Properties predicted by machine learning for materials that may not exist (not calculations).

Sc10Si6Rh in P-31m, (10-10) surface | ML-r2SCAN meta-GGA | electron work function: 3.94 eV
ThNi2 (10-10) (P6/mmm) deposited on calcium sulfide (100) (Fm-3m) | ML-r2SCAN+rVV10 with HSE06 band edges (remark: this method failed a lab check) | electron injection barrier: 0.87 eV
MnSe2O5 in Pbcn, oxygen interstitial, at the chemical potential limit most favorable to the defect | ML-r2SCAN with HSE06 band edges (remark: further charges may be stable) | formation energy for E_F in the middle of the band gap: 1.04 eV
a-SiO2 covered by CdNi | ML-r2SCAN meta-GGA (remark: a learned potential made the glass) | unrelaxed W_sep: 0.14 J m-2
Ni12Mg2P7 in P-6 | ML-r2SCAN meta-GGA | predicted energy gap: 0.00 eV
monolayer arsenene in contact with molybdenum (110) | ML-r2SCAN+rVV10 with HSE06 band edges (remark: this method failed a lab check) | electron injection barrier: 0.83 eV
AgPd2Y2 in Immm, (001)-oriented surface | ML-r2SCAN meta-GGA | adsorption energy E_ads of S at the r2SCAN level: -3.15 eV
Ag2Zr4YK4F27 in P1 | ML-r2SCAN meta-GGA (remark: without LO-TO splitting) | highest Γ-point phonon frequency: 609 1/cm
Al0.625Ga0.375Sb/AlSb on InP(001) | ML-HSE06 + SOC (remark: this method failed a lab check) | valence band discontinuity ΔE_v (positive if higher in Al0.625Ga0.375Sb): 0.19 eV
Ga5Ge3 in P6/mmm | ML-r2SCAN meta-GGA | K_0: 61 GPa
Sb3PTe6 in R3m, (0001)-oriented surface | ML-r2SCAN meta-GGA | surface energy per unit area: 0.07 J m-2
HgTe in P6422, (10-10) surface, from the bulk band edges | ML-r2SCAN+rVV10 | valence band maximum below the vacuum level: 5.09 eV
amorphous S-Sb-Si-As-Se (26 at.% Sb, 14 at.% Si, 7 at.% As and 7 at.% Se, balance S) | ML-HSE06 hybrid DFT (remark: a learned potential made the glass) | predicted bandgap without tail states: 2.33 eV
amorphous Nb-Hf-O (cation ratio Nb:Hf = 72:28) | ML-r2SCAN+rVV10 (remark: a learned potential made the glass) | gravimetric density: 5.40 g/cc
Sb7Te4AsOs8Se4 in P21 | ML-r2SCAN+rVV10 | shear modulus μ: 100 GPa
CaY2Mg3P2Pd in Pmm2 | ML-r2SCAN meta-GGA | formation energy per atom: -0.93 eV/atom